Crystal  Space group  Functional  Unscreened plasma energy of free electrons [eV]
B₇Bi₆Sc₁₈TaTi₂  P6̄2m, hexagonal  ML-DFT-r2SCAN  1.7
intermetallic V₂TaMn₃  P4/mmm, tetragonal  ML-DFT-r2SCAN  4.0
B₂C₃Fe₃La₂  Cmmm, orthorhombic  ML-DFT-r2SCAN  2.0
Fe₅Mn₂Pt₅Rh₃Ti₅  C2, monoclinic  ML-DFT-r2SCAN  2.8
intermetallic Sc₂PdPb  P4/mmm, tetragonal  ML-DFT-r2SCAN  4.7
Ni₂Nb₉S₆ (nickel niobium sulfide)  P6̄2m, hexagonal  ML-DFT-r2SCAN  1.4
MgHfIrCu  F-43m  ML-DFT-r2SCAN  5.2
intermetallic Ga₅NbRu₆  Immm, orthorhombic  ML-DFT-r2SCAN  4.5